At the ML-r2SCAN level, the (0 0 1) facet of Au2FeIr (space group #123) shows a surface energy of 1.18 J/m2.